Estimates, from a fitted model

For each compound: ML-estimated H_V [GPa]; ML-estimated total thermal conductivity [W/(m K)]; ML-estimated volume per atom [Å³]; ML-estimated formation enthalpy [eV/atom]; ML-estimated highest phonon frequency ω_max [cm⁻¹]
Pt$_{2.199}$Ir$_{0.012}$Fe$_{0.8}$Ni$_{0.962}$Cu$_{0.027}$ | 2.82, 31.4, 13.58, -0.20, 237
NaP4 | 2.54, 2.72, 22.7, -0.25, 549
Pd$_{0.99}$Rh$_{0.01}$S$_2$ (Pnnm, No. 58) | 3.49, 36.8, 19.10, -0.27, 477
Ni0.2Ta0.8B2 | 26.1, 32.3, 8.89, -0.63, 893
Li4GdTl2 | 1.49, 16.3, 20.8, -0.29, 338
NaGdScSi$_2$ | 4.29, 3.44, 22.0, -0.63, 359
Fe$_2$WSi$_4$ (Immm, No. 71) | 11.5, 10.0, 12.52, -0.32, 486
Ba$_2$MnZrO$_6$ | 10.4, 4.12, 13.54, -3.1, 722
Al$_7$Si$_3$ (Pnma, No. 62) | 4.28, 44.5, 17.96, -0.01, 377
Co23Cu6 | 1.87, 96, 11.24, 0.02, 275
Ba$_2$NiO$_2$Br$_2$ | 2.71, 1.95, 22.1, -2.3, 514
Ti$_{0.1782}$Si$_{0.9492}$Ni$_{0.8202}$Pd$_{0.0524}$ | 10.6, 8.2, 12.36, -0.55, 472
La$_3$Ni$_{1.89}$Si$_{6.72}$P$_{0.28}$ | 6.9, 15.2, 18.86, -0.76, 416
Er2Zr3Ni2Rh6O9 | 8.5, 7.7, 12.56, -2.2, 651
Zr$_2$Fe$_2$NiRh | 8.3, 9.5, 15.02, -0.47, 293
Cu$_{12}$Sb$_4$Se$_{13}$ | 1.97, 0.65, 21.0, -0.25, 224